Estimated by a model fitted to DFT

- 4H-SiC (P63mc), substitutional B on the Si site immediately neighbouring the Mg-on-Si substitution: ML-estimated HSE06 pair binding energy for a Fermi level at the valence band's top 0.71 eV
- zinc-blende SiGe (F-43m), interstitial Co as a nearest neighbour of one Se atom in place of a host Ge atom, an ordered alloy: ML-predicted HSE06 binding energy associated with Se_Ge(+2) + Co_i(+1) → Se_Ge–Co_i(+3) -0.65 eV